Surrogate-model predictions for materials that may not exist (not calculations):

Q: What does ML-r2SCAN+rVV10 give for the I4/m Nb$_5$Te$_4$(110)/R$\bar{3}$c Al$_2$O$_3$(01$\bar{1}$2) interface (remark: this method failed a lab check)?
A: The work of separation is 0.57 J/m2.

Q: What does ML-r2SCAN+rVV10 give for a K2PtCl4(111) [P4/mmm]/Si2N2O(110) [Cmc2_1] stack (remark: this method failed a lab check)?
A: The work of separation is 0.72 J/m2.

Task: estimate the ML-r2SCAN+rVV10 result for the Pm$\bar{3}$m YB$_6$(110)/R$\bar{3}$m Ba$_3$P$_2$O$_8$(0001) interface (remark: this method failed a lab check).
Answer: work of separation 0.94 J/m2

Task: estimate the ML-r2SCAN+rVV10 result for the P4/mbm Nb$_3$B$_2$(100)/Pnma TiSi(001) interface (remark: this method failed a lab check).
Answer: work of separation 3.83 J/m2

Q: What does ML-r2SCAN+rVV10 give for the R$\bar{3}$m Sr$_2$NBr(0001)/C2/m AlWO$_4$(20$\bar{1}$) interface (remark: this method failed a lab check)?
A: The work of separation is 0.39 J/m2.

Q: What does ML-r2SCAN+rVV10 give for the P$\bar{3}$m1 PtTe$_2$(0001)/Pca2$_1$ ZrO$_2$(110) interface, fit 3 (remark: this method failed a lab check)?
A: The work of separation is 0.51 J/m2.

Task: estimate the ML-r2SCAN+rVV10 result for Pm-3m RuAl(110) on I-42m Cu2ZnGeSe4(001) (remark: this method failed a lab check).
Answer: work of separation 1.77 J/m2

Q: What does ML-r2SCAN+rVV10 give for the Fm$\bar{3}$m CoSi$_2$(111)/F$\bar{4}$3m GaAs(111)B interface (remark: this method failed a lab check)?
A: The work of separation is 1.77 J/m2.

Q: What does ML-r2SCAN+rVV10 give for the Fd$\bar{3}$m C(100)/Fd$\bar{3}$m Y$_2$Ti$_2$O$_7$(100) interface (remark: this method failed a lab check)?
A: The work of separation is 1.44 J/m2.

Q: What does ML-r2SCAN+rVV10 give for the Fm$\bar{3}$m Xe(110)/P2$_1$/m TiS$_3$(001) interface, fit 2 (remark: this method failed a lab check)?
A: The work of separation is 0.17 J/m2.

Task: estimate the ML-r2SCAN+rVV10 result for the Fm$\bar{3}$m NaBr(100)/P6$_3$/mmc Ru(0001) interface (remark: this method failed a lab check).
Answer: work of separation 0.76 J/m2

Task: estimate the ML-r2SCAN+rVV10 result for P42/mnm GeO2(101) on Fm-3m Cs2TeBr6(100) (remark: this method failed a lab check).
Answer: work of separation 0.24 J/m2

Q: What does ML-r2SCAN+rVV10 give for the Fm$\bar{3}$m RbCl(100)/Pna2$_1$ CdP$_2$(100) interface (remark: this method failed a lab check)?
A: The work of separation is 0.32 J/m2.

Task: estimate the ML-r2SCAN+rVV10 result for a Tl2PtCl6(110) [Fm-3m]/LaAlO3(0001) [R-3c] stack (remark: this method failed a lab check).
Answer: work of separation 0.48 J/m2

Q: What does ML-r2SCAN+rVV10 give for Fm-3m NaCl(100) on Ia-3 Lu2O3(100) (remark: this method failed a lab check)?
A: The work of separation is 0.89 J/m2.

Q: What does ML-r2SCAN+rVV10 give for Pnma SnSe(100) on Pnma CaH2(001) (remark: this method failed a lab check)?
A: The work of separation is 0.60 J/m2.